Estimated by a model fitted to DFT

hexagonal zinc(0001) deposited on cubic nickel disilicide (111)
functional: ML-estimated r²SCAN+rVV10
work of separation W_sep: 1.63 J/m2

F-43m GaP(100) on Fm-3m SrS(100)
functional: ML-estimated r²SCAN+rVV10
work of separation W_sep: 0.62 J/m2

TiAl-terminated Ti₃AlC(001) with an iridium(001) overlayer
functional: ML-estimated r²SCAN+rVV10
remark: this method has passed no lab check, and failed one on pairs that react
work of separation W_sep: 5.52 J/m2

orthorhombic nickel diantimonide (110) deposited on orthorhombic lanthanum scandate (100)
functional: ML-estimated r²SCAN+rVV10
remark: this method failed a lab check: work of separation
work of separation W_sep: 0.94 J/m2

hexagonal magnesium(0001) deposited on cubic Ti₃AlN(111)
functional: ML-estimated r²SCAN+rVV10
work of separation W_sep: 2.12 J/m2

tetragonal cobalt distannide (110) deposited on cubic MgSe₂(100)
functional: ML-estimated r²SCAN+rVV10
remark: this method failed a lab check: work of separation
work of separation W_sep: 1.51 J/m2

hexagonal YGa₂(112̄0) deposited on cubic aluminum arsenide (111)A
functional: ML-estimated r²SCAN+rVV10
remark: this method failed a lab check: work of separation
work of separation W_sep: 2.12 J/m2

hexagonal tantalum diboride (0001) deposited on cubic cesium(110)
functional: ML-estimated r²SCAN+rVV10
work of separation W_sep: 1.29 J/m2

Fm-3m Ir(111) on P63/mmc Ti(10-10)
functional: ML-estimated r²SCAN+rVV10
work of separation W_sep: 6.17 J/m2

sodium chloride (110) with a vanadium(110) overlayer
functional: ML-estimated r²SCAN+rVV10
remark: this method failed a lab check: a work of adhesion's change between two substrates
work of separation W_sep: 0.76 J/m2

tetragonal TiGa₃(001) deposited on cubic aluminum(111)
functional: ML-estimated r²SCAN+rVV10
work of separation W_sep: 2.53 J/m2

cubic ruthenium aluminide (100) deposited on rhombohedral SrSn₂As₂(0001)
functional: ML-estimated r²SCAN+rVV10
work of separation W_sep: 3.45 J/m2

tetragonal Cr₅B₃(001) deposited on cubic scandium arsenide (100)
functional: ML-estimated r²SCAN+rVV10
work of separation W_sep: 3.76 J/m2

hexagonal beryllium(0001) deposited on rhombohedral KErTe₂(101̄4)
functional: ML-estimated r²SCAN+rVV10
remark: this method failed a lab check: work of separation
work of separation W_sep: 0.73 J/m2

cubic ZrIr₃(110) deposited on rhombohedral PtCoO₂(011̄2)
functional: ML-estimated r²SCAN+rVV10
work of separation W_sep: 3.03 J/m2

calcium oxide (110) with a magnesium(0001) overlayer
functional: ML-estimated r²SCAN+rVV10
remark: this method failed a lab check: a work of adhesion's change between two substrates
work of separation W_sep: 1.32 J/m2